Estimated by a model fitted to DFT

* 4H-SiC [P6_3mc], complex of antimony on the silicon site and lithium on the carbon site: ML-predicted HSE06 (remark: shallow levels aren't counted) ε(-/2-) − E_v 2.02 eV